These calculated values have been blurred a little, so none is exact.

Next is InAlP2 (001) contacted by V (remark: this method failed a lab check: a barrier's change between two contacts on one III–V crystal; this method failed a lab check: a barrier's change between two nitrides or other such compounds on Si or Ge), where approximate r2SCAN with HSE06 band edges puts the p-SBH at 1.4 eV.
In the case of a-Al2O3 with a crystalline Zr3Ti metal gate, with 2 O/nm² at the interface (remark: a learned potential made the glass), the W_sep (unrelaxed) from approximate r²SCAN is about 3.44 J m-2.
In this work, the energy of the lowest-lying structure found with net charge 0 and pair distance 4.49 Å, referenced to the closest pair for the nitrogen–niobium complex (N(O)–Nb(Hf)) in monoclinic HfO2 (P2_1/c) at the approximate r²SCAN level is 0.3 eV.
Property: migration barrier in the (0 0 1) plane; system: K(i) migration in bulk 2H-MoS2 (q = +1) (remark: r2SCAN's barrier changed by -0.35 eV from the smaller supercell to the larger, so it may not be converged in the cell's size); approximate r²SCAN value: 1.40 eV.
With approximate dielectric-dependent hybrid with spin–orbit coupling, the valence-band edge of SrZr0.25Sn0.75O3 above that of LaScO3 for the SrZr0.25Sn0.75O3/LaScO3 interface, coherently strained to (001)-oriented LaScO3 is about -0.55 eV.
For the migration barrier in the (0 0 1) plane for Br(i) migration in hexagonal BN (q = -1), the approximate HSE06 value is 0.0 eV.
Approximate HSE06 with spin–orbit coupling | the Ge/Zn0.875Cd0.125S0.1875Se0.8125 interface, coherently strained to (110)-oriented Ge (remark: this method failed a lab check: barrier for electrons) | conduction-band edge of Zn0.875Cd0.125S0.1875Se0.8125 above that of Ge | -0.45 eV
For the maximum saddle-point energy of jumps in which the solute moves of phosphorus-vacancy-assisted migration of phosphorus-site nitrogen in GaP (q = +1) (remark: At the lowest form or the saddle a carrier is only weakly bound, and spreads over much of the supercell), approximate HSE06 yields about 3.18 eV.
Approximate r²SCAN 3D migration barrier for Al migration by the vacancy mechanism in Ni (Fm-3m, fcc, on Ni's site, paired with a vacancy of Ni): about 1.70 eV.
We consider the lanthanum–scandium complex (La(Hf)–Sc(Hf)) in ordered Hf0.5Zr0.5O2 (Pc, chemically ordered alloy) (remark: the host may rearrange around La_Hf–Sc_Hf(+1); the host may rearrange around La_Hf–Sc_Hf(0)), for which the approximate PBE0 (+1/0) CTL above the VBM is 1.56 eV.
Note on a Σ11(113) grain boundary in Co with P for its tight atom: segregation energy per defect with approximate r2SCAN (Ansatz, mesh ang: 32) is about -0.11 eV.
Note that the approximate r2SCAN (Ansatz, on VASP's structure) electron barrier height shift for the As-for-Ge substitution at plane 3, site 1 (4-fold coordinated by Ge) in a-Ti0.50Ge0.50-on-Ge contact sample 2 is about -0.36 eV.
The approximate r²SCAN data give the impurity segregation energy (interface minus bulk In0.5Al0.5As) for boron incorporated on aluminum, gallium or indium sites at the interface between In0.5Al0.5As and the In0.5Ga0.5As(001) substrate (1.44 × 10¹⁴ atoms per square centimeter) as -0.07 eV.
